# Surrogate-model predictions for real and hypothetical materials

compound & functional & remark & Young's modulus (Y) [GPa] \\
\hline
a-(SiO2)0.765(B2O3)0.21(Na2O)0.025 & ML-r²SCAN+rVV10 & a learned potential made the glass & 46.3 \\
amorphous Si44Zn38W13In5 oxide & ML-r²SCAN+rVV10 & a learned potential made the glass & 63 \\
amorphous Zn95Nb5 oxide & ML-r²SCAN+rVV10 & a learned potential made the glass & 88 \\
glassy Y-Hf-O-N (cation ratio Y:Hf = 71:29, N/(N+O) = 0.1) & ML-r²SCAN+rVV10 & a learned potential made the glass & 119 \\
a-(ZnO)0.434(Al2O3)0.205(SnO2)0.361 & ML-r²SCAN+rVV10 & a learned potential made the glass & 125 \\
a-(GeO2)0.55(SrO)0.45 & ML-r²SCAN+rVV10 & a learned potential made the glass & 59 \\
a-Ge49B41O4H6 (mass density 2.655 g cm⁻³) & ML-r²SCAN+rVV10 & a learned potential made the glass & 170 \\
amorphous Hf67Nb33 oxide & ML-r²SCAN+rVV10 & a learned potential made the glass & 123 \\
glassy Ga-Si-O-N (cation ratio Ga:Si = 90:10, N/(N+O) = 0.5) & ML-r²SCAN+rVV10 & a learned potential made the glass & 139 \\
a-Si0.61B0.25Al0.08Y0.06O1.203N0.401 & ML-r²SCAN+rVV10 & a learned potential made the glass & 91 \\
a-Si0.78La0.22O0.405N0.99 & ML-r²SCAN+rVV10 & a learned potential made the glass & 149 \\
a-(Al2O3)0.86(Lu2O3)0.14 & ML-r²SCAN+rVV10 & a learned potential made the glass & 147 \\
a-(HfO2)0.762(SiO2)0.18(La2O3)0.058 & ML-r²SCAN+rVV10 & a learned potential made the glass & 123 \\
a-Sn19Te33Se10S38 & ML-r²SCAN+rVV10 & a learned potential made the glass & 20.6 \\
a-Zn11Te7Se82 & ML-r²SCAN+rVV10 & a learned potential made the glass & 15.6 \\
amorphous Si57Ta31B12 oxynitride with 37% N & ML-r²SCAN+rVV10 & a learned potential made the glass & 111 \\
a-Si0.54Mg0.27B0.1Ca0.09O1.196N0.263 & ML-r²SCAN+rVV10 & a learned potential made the glass & 96 \\
a-Si0.75Al0.2Y0.05O0.448N0.951 & ML-r²SCAN+rVV10 & a learned potential made the glass & 196 \\
Co58W27Mo15 amorphous alloy & ML-r²SCAN & a learned potential made the glass; the modulus is about 15% above a fully relaxed glass's & 187 \\
amorphous Fe63B25Si12 & ML-r²SCAN & a learned potential made the glass; the modulus is about 15% above a fully relaxed glass's & 195 \\
amorphous Si80B20 oxynitride with 59% N & ML-r²SCAN+rVV10 & a learned potential made the glass & 164 \\
amorphous S59Hf15Se26 & ML-r²SCAN+rVV10 & a learned potential made the glass & 20.4 \\
amorphous Ti80Nb13Si7 oxide & ML-r²SCAN+rVV10 & a learned potential made the glass & 110 \\
Zr78Ti12Si10 amorphous alloy & ML-r²SCAN & a learned potential made the glass; the modulus is about 15% above a fully relaxed glass's & 80 \\
amorphous Si96Zr4 oxide & ML-r²SCAN+rVV10 & a learned potential made the glass & 67 \\
a-(Ta2O5)0.667(ZrO2)0.333 & ML-r²SCAN+rVV10 & a learned potential made the glass & 98 \\
a-(Al2O3)0.282(TeO2)0.423(HfO2)0.295 & ML-r²SCAN+rVV10 & a learned potential made the glass & 95 \\
Fe63Si10B27 amorphous alloy & ML-r²SCAN & a learned potential made the glass; the modulus is about 15% above a fully relaxed glass's & 199 \\
amorphous Sb53Sn39Ga8 oxide & ML-r²SCAN+rVV10 & a learned potential made the glass & 104 \\
amorphous Sn53P47 oxide & ML-r²SCAN+rVV10 & a learned potential made the glass & 74 \\
a-(Al2O3)0.571(La2O3)0.214(SiO2)0.214 & ML-r²SCAN+rVV10 & a learned potential made the glass & 106 \\
a-Y0.44Si0.37Nb0.19O1.364N0.341 & ML-r²SCAN+rVV10 & a learned potential made the glass & 109 \\